Estimates for ideal, clean interfaces

I4/mmm Sr3Ti2O7(001) on Pnma BaCl2(001) by ML-predicted r²SCAN+rVV10 -> separation work 0.59 J/m^2
I4/mmm TiGa3(101) on Fd-3m LaNi2(110) by ML-predicted r²SCAN+rVV10 -> separation work 3.03 J/m^2